Estimated by a model fitted to DFT

formula  method  remark  work of separation [J m⁻²]
Fm-3m Pd(100) on Cmce Ga(111)  ML-r²SCAN+rVV10  -  4.18
P-3m1 Zr5Te6(10-10) on Cmc21 BaZnF4(110)  ML-r²SCAN+rVV10  this method failed a lab check: work of separation  0.75